Estimated by a model fitted to DFT

With ML-r²SCAN+rVV10, we obtain for Ti8C5(01-12) deposited on IrO2(110) a work of separation of 5.94 J/m².

Calculations on Ni(111) deposited on FeAl6(100) with ML-r²SCAN+rVV10 yield a work of separation of 3.63 J/m².

Calculations on the Bi2O3(−101)/Re(0001) interface with ML-r²SCAN+rVV10 (remark: this method failed a lab check: a work of adhesion's change between two substrates) yield a work of separation of 1.59 J/m².

Calculations on Tb(0001) deposited on Ir3Si(001) with ML-r²SCAN+rVV10 yield a work of separation of 4.94 J/m².

Calculations on TiIr3(110) deposited on PrAlO3(01-12) with ML-r²SCAN+rVV10 (remark: this method failed a lab check: work of separation) yield a work of separation of 2.16 J/m².

With ML-r²SCAN+rVV10, we obtain for PrMg(111) deposited on HfSe3(001) (remark: this method failed a lab check: work of separation) a work of separation of 2.33 J/m².

Calculations on VIr3(110) deposited on BiTaO4(010) with ML-r²SCAN+rVV10 (remark: this method failed a lab check: work of separation) yield a work of separation of 1.72 J/m².

With ML-r²SCAN+rVV10, we obtain for NbSb2(10-1) deposited on Pd2Si(11-21) a work of separation of 1.69 J/m².

Calculations on Pbcn Mo2C(111) on Cmcm TaB(010) with ML-r²SCAN+rVV10 yield a work of separation of 5.13 J/m².

Calculations on Pa(101) deposited on LuMg(100) with ML-r²SCAN+rVV10 yield a work of separation of 3.06 J/m².

Calculations on Sr(111) on WB(112) (α-MoB structure) with ML-r²SCAN+rVV10 (remark: this method has passed no lab check, and failed one on pairs that react) yield a work of separation of 2.17 J/m².

With ML-r²SCAN+rVV10, we obtain for P4/mmm FePd(101) on I41/amd CaCrO4(100) (remark: this method failed a lab check: work of separation) a work of separation of 1.11 J/m².

With ML-r²SCAN+rVV10, we obtain for Nb3Au(110) deposited on LiZn(110) a work of separation of 2.79 J/m².

Calculations on Cr(110) deposited on Zr3Te(110) with ML-r²SCAN+rVV10 yield a work of separation of 3.59 J/m².

Calculations on P63/mmc Hf(0001) on C2/m TaSb2(10-1) with ML-r²SCAN+rVV10 yield a work of separation of 2.43 J/m².

With ML-r²SCAN+rVV10, we obtain for β-Co(111) deposited on Mo(110) a work of separation of 5.16 J/m².

With ML-r²SCAN+rVV10, we obtain for I-4 Zr3Te(110) on I41/amd Mg2NF(101) (remark: this method failed a lab check: work of separation) a work of separation of 2.15 J/m².

With ML-r²SCAN+rVV10, we obtain for I4/mcm CuAl2(101) on I41/amd YSi2(001) a work of separation of 2.36 J/m².

With ML-r²SCAN+rVV10, we obtain for ZrB2(10-11) deposited on MgSe2(110) (remark: this method failed a lab check: work of separation) a work of separation of 1.95 J/m².

With ML-r²SCAN+rVV10, we obtain for TiO(001) deposited on hexagonal NbN(10-10) a work of separation of 2.91 J/m².

With ML-r²SCAN+rVV10, we obtain for HfB2(11-20) deposited on ZrTe3(001) a work of separation of 1.26 J/m².

Calculations on Im-3m Nb(110) on F-43m GaAs(111)A with ML-r²SCAN+rVV10 (remark: this method failed a lab check: work of separation) yield a work of separation of 2.5 J/m².

Calculations on PtS(101) deposited on Ba4As2O(001) with ML-r²SCAN+rVV10 yield a work of separation of 1.24 J/m².

Calculations on Cmcm NiB(111) on Fm-3m Pt(111) with ML-r²SCAN+rVV10 yield a work of separation of 4.06 J/m².

With ML-r²SCAN+rVV10, we obtain for LaZn(100) deposited on PtGe(001) a work of separation of 2.82 J/m².

Calculations on La2Zr2O7(110) deposited on SnTe(110) with ML-r²SCAN+rVV10 yield a work of separation of 0.46 J/m².

With ML-r²SCAN+rVV10, we obtain for Na(110) on PtSi(111) (MnP structure) (remark: this method has passed no lab check, and failed one on pairs that react) a work of separation of 1.66 J/m².

With ML-r²SCAN+rVV10, we obtain for CoSi2(110) deposited on YPt2(100) a work of separation of 3.49 J/m².

With ML-r²SCAN+rVV10, we obtain for NbB(010) deposited on MgAg(100) a work of separation of 3.54 J/m².

Calculations on rhombohedral MoS2(0001) deposited on CuInTe2(103) with ML-r²SCAN+rVV10 yield a work of separation of 0.19 J/m².

Calculations on Im-3m Ta(110) on P21/m Ta2Se3(10-1) with ML-r²SCAN+rVV10 yield a work of separation of 2.07 J/m².

Calculations on Ga(001) deposited on BP(100) with ML-r²SCAN+rVV10 (remark: this method failed a lab check: work of separation) yield a work of separation of 2.44 J/m².